A single cobalt impurity atom in fcc Al was studied in ML-DFT (r2SCAN), where its heat of solution from its element equals -0.71 eV.